the junction between Ge and InP, (110) orientation, at the in-plane lattice constant of Ge was studied in ML-HSE06 with spin–orbit coupling, where its predicted band gap of InP equals 1.4 eV.
Eu5Rh2 (C2/c) was studied in ML-r2SCAN, where its ε′(633 nm) equals 0.
Within ML-r2SCAN+rVV10, amorphous Al44Si32Ti24 oxide (remark: a learned potential made the glass) is found to have a cation coordination number (mean) of 4.5.
Within ML-r2SCAN, Mg2PdPt (Fm-3m) is found to have an interband part of Im ε(ω) at a photon energy of 1.5 eV of 12.
Within ML-r2SCAN, Ca3ScInAg2Pt3Rh2 (P4mm) is found to have a DOS at the Fermi level of 0.36 per eV per atom.
Ba12Pa2Sb3P10 (P63mc) was studied in ML-r2SCAN+rVV10, where its interband part of Im ε(ω) at a photon energy of 0.5 eV equals 3.0.
Within ML-r2SCAN, HfNiIr (Cmcm) is found to have an interband part of Im ε(ω) at a photon energy of 1.25 eV of 29.
Within ML-r2SCAN, TaAlCo2Si6Ni2 (P4mm) is found to have an ε′(633 nm) of 9.
Within ML-r2SCAN+rVV10, LuSeSBr2 (P-1) is found to have a predicted E_g^dir of 1.7 eV.
Within ML-r2SCAN+rVV10, CsCu6 (P-3m1) is found to have an atomisation energy per atom of 3.4 eV/atom.
Within ML-r2SCAN+rVV10, La3GeAlO7 (P6_3) (temperature: 300 K) is found to have a median mean free path of heat-carrying phonons of 26 nm.
P2Ge3 (Ia-3) was studied in ML-r2SCAN, where its predicted energy gap including spin-orbit interaction equals 0.2 eV.
NiBiMoSeO (P2_13) was studied in ML-r2SCAN, where its density of electronic states at ε_F equals 0.37 per eV per atom.
Within ML-r2SCAN with HSE06 band edges, O on S's site in Mg8Hg3ZnS12 (P1) (in the growth that favours it most) (remark: further charges may be stable) is found to have a formation energy E_f of the defect with charge 0 for a Fermi level at the top of the valence band of 1.3 eV.
Within ML-r2SCAN+U, Zn7(SO3)6Cl2 (R-3) is found to have a predicted V(dE_g/dV) of -2.6 eV.
a (1110)-oriented Ca2Zn3SeS4 surface (I-4m2) (from the bulk band edges) was studied in ML-r2SCAN, where its electron affinity χ equals 3.0 eV.